formula, space group, case, functional, remark, result
non-crystalline Si0.42La0.37Al0.21O1.71, -, -, ML-DFT-r2SCAN, a learned potential made the glass, static dielectric constant 12.1
Pd(001)/SiC(110) (zinc blende type), -, -, ML-r2SCAN+rVV10 with HSE06 band edges, -, electron barrier 0.94 eV
monolayer α-In2Se3 (tetrahedral In down)/Al(100), -, -, ML-r2SCAN+rVV10 with HSE06 band edges, this method failed a lab check, electron barrier 0.33 eV
ordered Sn0.25Ge0.75O2, #71, "Ge and Sn on each other's sites, charge: 0", ML-DFT-r2SCAN, -, energy to exchange two nearby atoms -0.31 eV
Cu5O5N, P-1, -, ML-DFT-r2SCAN, -, bulk modulus 66 GPa
Rh(111)/rhombohedral perovskite-type LaAlO3(10−10), -, -, ML-r2SCAN+rVV10 with HSE06 band edges, -, electron barrier 2.40 eV
Np2Ta4S, #129, -, ML-DFT-r2SCAN, -, energy of formation -0.41 eV per atom
ScRe2/InAlAs2(001) stack, -, -, ML-r2SCAN with HSE06 band edges, this method failed a lab check, electron barrier 0.37 eV
amorphous Sn25Ge13Se62, -, -, ML-DFT-r2SCAN, a learned potential made the glass, static dielectric constant 19.1
non-crystalline In0.61P0.16Ge0.12W0.11O1.885, -, -, ML-r2SCAN with HSE06's shift, a learned potential made the glass; this method failed a lab check, predicted Tauc gap 3.59 eV
Sc2TcAu, #123, -, ML-DFT-r2SCAN, -, bulk modulus 125 GPa
Ag2ZrV5Te8, #2, (010) facet, ML-DFT-r2SCAN, -, ionization potential 4.74 eV
Nb3V8Sc, #156, -, ML-DFT-r2SCAN, -, plasma frequency 2.60 eV
Cr2ZrSnS6, #43, -, ML-DFT-r2SCAN, -, bulk modulus 60 GPa
SbGaS3, #148, -, ML-r2SCAN+D4, -, shear modulus 14.5 GPa
Sn impurity in Cu at T = 450 K, -, -, ML-DFT-r2SCAN, -, free energy of segregation to grain boundaries -0.63 eV
YLu2N3, #109, -, ML-DD-RSH-CAM with spin-orbit coupling, -, predicted band gap 1.16 eV
Cu(111)/ZrO2(001) (tetragonal zirconia type), -, -, ML-r2SCAN+rVV10 with HSE06 band edges, -, electron barrier 1.17 eV
La2Rh4SnGe3, P-4m2, -, ML-DFT-r2SCAN, -, energy of formation -0.90 eV per atom
NiSi4, #229, -, ML-DFT-r2SCAN, -, energy of formation 0.05 eV per atom
Ca2Ge(011)/SrN2O6(110) heterojunction, -, -, ML-r2SCAN+rVV10 with HSE06 band edges, -, valence offset (film less substrate) 5.30 eV
non-crystalline Zn0.76Ga0.19Si0.05O1.145, -, -, ML-r2SCAN+rVV10, a learned potential made the glass, formation energy -1.75 eV/atom
Ba2FeWO6, R-3m, "(01-12) surface, from the bulk band edges", ML-DFT-HSE06, -, ionization potential 3.44 eV
IrScRu4Ga2, #123, (113) facet, ML-DFT-PBEsol, -, work function 4.43 eV
NH4BeVO4, #33, -, ML-DFT-r2SCAN, -, electronic permittivity 3.10
ordered Sr0.5Ca0.5TiSiO5, #4, -, ML-DFT-r2SCAN, -, mean lattice thermal conductivity with one isotope of each element at 300 K by the Boltzmann equation in r2SCAN 3.4 W/(m K)
Ag(111)/Ca-terminated orthorhombic perovskite-type CaZrO3(010), -, -, ML-r2SCAN+rVV10 with HSE06 band edges, -, electron barrier 2.54 eV
LaSc3Hf4O14, #3, -, ML-DFT-r2SCAN, -, shear modulus 83 GPa
YGa2(0001)/CaSb2O6(11-20) interface, -, -, ML-r2SCAN+rVV10, this method failed a lab check, work of separation 4.65 J/m²
FrBiTe2, #166, -, ML-r2SCAN and r2SCAN+rVV10, -, electronic permittivity 10.4
Ho3Te2Se, #216, -, ML-DFT-r2SCAN, 4f levels left out, predicted band gap 0.00 eV
TaGa2Si, #63, (010) facet, ML-DFT-r2SCAN, -, work function 4.49 eV